ML-r2SCAN+rVV10 gives the Ni(111)/SiC(10−10) (4H type) interface (remark: this method failed a lab check) a work of separation of 3.49 J/m².
ML-r2SCAN+rVV10 gives the Cu(111)/orthorhombic perovskite-structured LaInO3(100) interface (remark: this method failed a lab check) a work of separation of 1.37 J/m².
ML-r2SCAN+rVV10 predicts that the Ni(001)/rock salt-structured LiCl(001) interface (remark: this method failed a lab check) has a work of separation of 0.56 J/m².
ML-r2SCAN+rVV10 predicts that the Sn(100)/C(111) (diamond type) interface (remark: this method failed a lab check) has a work of separation of 0.54 J/m².
ML-r2SCAN+rVV10 predicts that the In(101)/orthorhombic perovskite-structured YAlO3(001) interface (remark: this method failed a lab check) has a work of separation of 0.73 J/m².
ML-r2SCAN+rVV10 gives the Pt3Sn(111)/anti-rutile-structured Ti2N(101) interface (remark: this method failed a lab check) a work of separation of 3.62 J/m².
ML-r2SCAN+rVV10 predicts that the CoAl(110)/X1 oxyorthosilicate-structured La2SiO5(100) interface (remark: this method failed a lab check) has a work of separation of 1.06 J/m².
ML-r2SCAN+rVV10 gives Rh(001) on Ta-ended TaB2(0001) (aluminium diboride structure) (remark: this method failed a lab check) a work of separation of 6.46 J/m².
ML-r2SCAN+rVV10 predicts that Ga(010) on C(001) (diamond structure) (remark: this method failed a lab check) has a work of separation of 2.67 J/m².
ML-r2SCAN+rVV10 gives the Mo(110)/C40-structured NbSi2(0001) interface (remark: this method failed a lab check) a work of separation of 5.03 J/m².
ML-r2SCAN+rVV10 gives Y(0001) on Mo-ended SrMoO3(001) (cubic perovskite structure) (remark: this method failed a lab check) a work of separation of 3.29 J/m².
ML-r2SCAN+rVV10 predicts that Be(0001) on Ti2N(110) (anti-rutile structure) (remark: this method failed a lab check) has a work of separation of 3.19 J/m².
ML-r2SCAN+rVV10 gives the NiAl(110)/anti-rutile-structured Ti2N(101) interface (remark: this method failed a lab check) a work of separation of 2.79 J/m².
ML-r2SCAN+rVV10 predicts that the Pt(111)/scheelite-structured BaWO4(101) interface (remark: this method failed a lab check) has a work of separation of 0.61 J/m².
ML-r2SCAN+rVV10 predicts that the Nb(110)/zabuyelite-structured Li2CO3(001) interface (remark: this method failed a lab check) has a work of separation of 0.56 J/m².